crystal, symmetry, functional, optical permittivity ε_opt
LiCeF4, Pnma, ML-HSE06, 2.40